* Ti₄Au₃Tl₂Si₂(001) surface (#65): ML-DFT (r2SCAN) E_vac − EF 4.0 eV
* Ga₇Au₄Y₃(100) surface (#12): ML-DFT (r2SCAN) E_vac − EF 3.9 eV
* IrRuCa₂Si₂(010) surface (#72): ML-DFT (r2SCAN) E_vac − EF 2.3 eV
* Li2Ta2Mo3Si2N10 (R3m), (11-20) surface: ML-DFT-PBEsol E_vac − EF 4.4 eV